Estimated by a model fitted to DFT

WC-type ZrTe (101̄1) grown on hexagonal BaAg₅ (112̄1) by ML-predicted r2SCAN+rVV10 -> work of separation 1.68 J m⁻²
Pm-3m YZn(100) on C2/m SrBi2O4(100) by ML-predicted r2SCAN+rVV10 (remark: this method failed a lab check: work of separation) -> work of separation 2.46 J m⁻²
rock salt-structured TiC (110)/Au (001) interface by ML-predicted r2SCAN+rVV10 (remark: this method has passed no lab check, and failed one on pairs that react) -> work of separation 2.86 J m⁻²
bcc Cr (100) grown on tetragonal Ta₄N₅ (001) by ML-predicted r2SCAN+rVV10 -> work of separation 3.96 J m⁻²
antiperovskite Ti₃AlC (100) grown on B₂₇-TiB (001) by ML-predicted r2SCAN+rVV10 -> work of separation 5.71 J m⁻²
anti-ThCr2Si2-type La₂BiO₂ (103) grown on hexagonal ScB₂ (101̄1) by ML-predicted r2SCAN+rVV10 -> work of separation 1.81 J m⁻²
tetragonal MoSi₂ (001) grown on hexagonal TaB₂ (101̄2) by ML-predicted r2SCAN+rVV10 -> work of separation 3.91 J m⁻²
P63/mmc Hf(0001) on Pm-3m FeNi3(111) by ML-predicted r2SCAN+rVV10 -> work of separation 4.73 J m⁻²
Cmcm LaRh(010) on Fm-3m Cu(100) by ML-predicted r2SCAN+rVV10 -> work of separation 2.31 J m⁻²
cubic ScAs (100) grown on cubic Laves phase YPt₂ (111) by ML-predicted r2SCAN+rVV10 -> work of separation 2.06 J m⁻²
hexagonal NbSe₂ (0001) grown on cubic LaP (100) by ML-predicted r2SCAN+rVV10 (remark: this method failed a lab check: work of separation) -> work of separation 0.89 J m⁻²
R-3m B6P(0001) on Fm-3m ZrO2(111) by ML-predicted r2SCAN+rVV10 -> work of separation 2.26 J m⁻²
fluorite-structured NiSi₂ (111)/Ru (0001) interface by ML-predicted r2SCAN+rVV10 (remark: this method has passed no lab check, and failed one on pairs that react) -> work of separation 4.4 J m⁻²
tetragonal HfH₂ (101) grown on orthorhombic GeF₂ (100) by ML-predicted r2SCAN+rVV10 (remark: this method failed a lab check: work of separation) -> work of separation 0.62 J m⁻²
cementite-type Cr₃C (011) grown on fluorite-type NiSi₂ (110) by ML-predicted r2SCAN+rVV10 -> work of separation 4.1 J m⁻²
α-W (110) grown on cubic LuS (100) by ML-predicted r2SCAN+rVV10 -> work of separation 2.33 J m⁻²